crystal; symmetry; system; functional; remark; result
V3Rh3Zr2; Immm; -; ML-r2SCAN meta-GGA; -; heat of formation -0.5 eV per atom
EuIrSi3; I4mm; -; ML-r2SCAN meta-GGA; -; B0 121 GPa
Cd(0001) on BaO(001) (rock salt structure); -; -; ML-r2SCAN+rVV10 with HSE06 band edges; -; Schottky barrier height for electrons 1.4 eV
germanium dioxide (110) (P42/mnm) covered by Ge2ON2(110) (Cmc21), lattice match 2; -; -; ML-r2SCAN+rVV10; this method failed a lab check; work of separation 1.1 J/m^2
UIrGa5(110) surface; No. 123; -; ML-r2SCAN meta-GGA; -; E_vac − EF 4.1 eV
AgMg2InS4; No. 65; -; ML-r2SCAN+rVV10; -; estimated bandgap energy 0.3 eV
Ag2O(O2); No. 14; -; ML-HSE06 hybrid DFT; -; estimated bandgap energy 1.6 eV
Al; P63/mmc; dilute Sn solute; ML-r2SCAN meta-GGA; -; enthalpy of dissolution of the solute from its elemental form 1.1 eV
NdOBr; P4/nmm; (001) surface, from the bulk band edges; ML-r2SCAN meta-GGA; 4f levels left out; ionisation energy 7.4 eV
MnCu3F10; No. 1; -; ML-r2SCAN+U; -; heat of formation -2.0 eV per atom
α-Ga2O3(0001) covered by AuCu; -; -; ML-r2SCAN with HSE06 band edges; this method failed a lab check; Schottky barrier height for electrons 1.8 eV
La2AgMg3; Fmmm; -; ML-r2SCAN meta-GGA; -; free-carrier plasma frequency 3.1 eV
AlGaAs2(001) covered by chromium; -; -; ML-r2SCAN meta-GGA; -; energy per unit interface area 1.8 J/m^2
UOF3; No. 136; -; ML-r2SCAN+rVV10; without LO-TO splitting; top zone-centre optical mode 738 1/cm
Be6Zn2Hg3Se6S5; No. 44; -; ML-HSE06 with spin-orbit coupling where it matters, averaged at 300 K, over all directions; -; avg. mh* at the HSE06 level 0.6 m0
InAsO4; I41/amd; (100) surface; ML-r2SCAN meta-GGA; -; specific surface energy 0.6 J/m^2
NaBaAlWO6(110) surface; No. 129; -; ML-r2SCAN meta-GGA; -; specific surface energy 1.0 J/m^2
Mo3Ag5; Amm2; -; ML-r2SCAN meta-GGA; -; B0 141 GPa
CaBiO(CO3)F; No. 54; -; ML-HSE06 hybrid DFT; -; estimated bandgap energy 4.3 eV
BiSbTe3; No. 160; Te-site F, in the growth that favours it most; ML-r2SCAN+rVV10 with HSE06 band edges; further charges may be stable; defect formation enthalpy with the Fermi energy at midgap 1.1 eV
Cu2P7; No. 12; P-site Si; an ML model of the study of a defect (r2SCAN, against HSE06's band edges); further charges may be stable; mid-gap defect formation energy in the most favourable chemical-potential limit 0.6 eV
SnSi2N2; No. 36; -; ML-HSE06 hybrid DFT; -; estimated bandgap energy 2.0 eV
EuGa(PO4)2; No. 11; -; ML-r2SCAN+U; -; effective mass (holes) 7 m0
AlGaAs (Al content 43.75%)/MgSTe (Te content 12.5%) heterojunction, coherently strained to (001)-oriented ZnS0.875Se0.125; -; -; ML-HSE06+SOC; this method failed a lab check; band offset CBM(MgS0.875Te0.125) − CBM(Al0.4375Ga0.5625As) -0.1 eV